Surrogate-model predictions for possibly hypothetical materials

| formula | method | interfacial energy γ [J m⁻²] |
|---|---|---|
| ErAs/CdZnTe2(110) interface | ML-r2SCAN | 0.3 |
| LaPd3/ZnO(000-1) interface | ML-r2SCAN | -0.8 |
| Co/CdSe(0001) interface | ML-r2SCAN | 1.8 |
| ErAu/Si(111) interface | ML-r2SCAN | 0.4 |